Neural-network predictions for possibly hypothetical materials:

At the ML-r2SCAN level, Ti3Ni4As4 (I-42m) shows an effective hole mass of 1.3 mₑ.
At the ML-r2SCAN level, LiScGeS₃ (Cmcm) shows an effective hole mass of 0.6 mₑ.
At the ML-r2SCAN+rVV10 level, C₉H₁₀N₄S₂ (P-1) shows an effective hole mass of 6 mₑ.
At the ML-r2SCAN level, Tl₃GaHg₃Se₄ (P1) shows an effective hole mass of 0.6 mₑ.
At the ML-r2SCAN+rVV10 level, K₂Hg₆Ge₂S₁₁ (R3m) shows an effective hole mass of 1.5 mₑ.
At the ML-r2SCAN+rVV10 level, Tl₁₄H₂₈Cu₂O₂₀ (R3) shows an effective hole mass of 6 mₑ.
At the ML-r2SCAN+rVV10 level, Ga₇H₅CdP₃S₂ (P2₁/c) shows an effective hole mass of 1.3 mₑ.
According to ML-r2SCAN, Na₄La₂USi₄O₁₆ (P-1) has an effective hole mass of 8 mₑ.
According to ML-r2SCAN+rVV10, Ba₂CaS₃ (Immm) has an effective hole mass of 0.9 mₑ.
At the ML-r2SCAN+rVV10 level, CH6F6N3Sb (R-3m) shows an effective hole mass of 7 mₑ.
According to ML-r2SCAN+rVV10, K₂Au₂TiTe₄ (P4₂/mcm) has an effective hole mass of 0.6 mₑ.
According to ML-r2SCAN, La₃CeYIn₃SnS₁₃ (P6₃) has an effective hole mass of 25 mₑ.